Machine-learning estimates, not calculations

Q: What does ML-predicted HSE06 give for a nearest-neighbor Fe_Si–Siᵢ pair in 4H-SiC (P6₃mc, No. 186)?
A: The association energy for (Fe_Si–Siᵢ)⁻ formed from Fe_Si⁻ + Siᵢ⁰ (energy released on pairing) is 2.2 eV.